CsCo32Ag6 (P-3m1, No. 164); ML-r²SCAN; predicted VBM–CBM gap 0.00 eV
ZnGeSbP (Cc, No. 9); ML-r²SCAN; average LTC at 300 K excluding isotope scattering, from r2SCAN Boltzmann transport calculations 17.4 W/mK
BaS4O13 (C2/c, No. 15); ML-GW (G0W0 from r2SCAN); predicted VBM–CBM gap 9.33 eV
ZnInGa6 (P4/mmm); ML-r²SCAN; modulus of rigidity 8.2 GPa
amorphous Si77Te23 oxynitride with 38% N; ML-r2SCAN with HSE06's shift (remark: a learned potential made the glass; this method failed a lab check); predicted Tauc optical gap 3.50 eV
Sc2Se2O (Pmmn, No. 59), neutral point defect V_Se, Se-rich; ML-r2SCAN+D4; formation enthalpy 3.76 eV
LiAlSe2 (Pna21); ML-r²SCAN (remark: without LO-TO splitting); maximum zone-center phonon frequency (no LO-TO splitting) 406 1/cm
NaAg3HfS4 (P-43m, No. 215), (110) slab, from the bulk band edges; ML-r2SCAN+rVV10; ionization potential (IP) 5.12 eV
Al0.3125Ga0.6875P/Al0.25Ga0.75P on GaAs(001); ML-HSE06 with spin–orbit coupling (remark: this method failed a lab check); conduction band offset Ec(Al0.25Ga0.75P) − Ec(Al0.3125Ga0.6875P) 0.01 eV
ordered ZnGeAs1.5P0.5 (C2, No. 5), point defect Sb_Ge; ML-r2SCAN with HSE06 band edges (remark: further charges may be stable); (+1/0) level relative to the valence band maximum 1.19 eV
zincblende boron nitride, N vacancy hopping, ion charge: -3, path: the easiest; ML-r2SCAN on a learned potential's paths; migration barrier Em 4.61 eV
Dy2SnS5 (Pbam, No. 55), (041) slab; ML-r²SCAN (remark: 4f levels left out); ionization potential (IP) 5.81 eV
Hf4VGa6Pt12 (P-6m2, No. 187); ML-r²SCAN; formation energy -0.94 eV per atom
SrY2Se4 (C2/m, No. 12), (31-1) slab, from the bulk band edges; ML-HSE06; ionization potential (IP) 5.53 eV
YPaGe2O8 (I-4m2), Ge on Pa's site; ML-HSE06 (remark: further charges may be stable); (0/-1) level relative to the valence band maximum 2.89 eV
amorphous Al76H24 oxide; ML-r2SCAN+rVV10 (remark: a learned potential made the glass); material density 3.06 g/cm³
Na(110) on KCl(001) (rock salt structure); ML-r2SCAN+rVV10 (remark: this method failed a lab check); work of separation (WoS) 0.19 J/m²
amorphous Sb30Ta30As2Si38; ML-r²SCAN (remark: a learned potential made the glass); static relative permittivity 20.2
CaIn7SnIr (P-4m2, No. 115), (116) slab; ML-r²SCAN; surface energy 0.64 J/m²
Ga4Ge3 (C2/c); ML-r²SCAN; predicted VBM–CBM gap 0.00 eV
BaSr2ZnO4 (C2, No. 5); ML-r²SCAN; low-frequency dielectric constant 18.0
AgNbO3/KxNa1−xSbO3 (x = 0.5) heterojunction, coherently strained to (001)-oriented SrSn0.5Ti0.5O3; an ML model of a dielectric-dependent hybrid with spin–orbit coupling (remark: this method failed a lab check); conduction band offset Ec(K0.5Na0.5SbO3) − Ec(AgNbO3) -1.28 eV
Zn16VW7O32 (C2, No. 5); ML-r2SCAN+U; predicted VBM–CBM gap 0.44 eV
Li2Zn2S3 (F-43m, No. 216), temperature: 300; ML-r2SCAN+rVV10; average LTC at 300 K excluding isotope scattering, from r2SCAN Boltzmann transport calculations 11.9 W/mK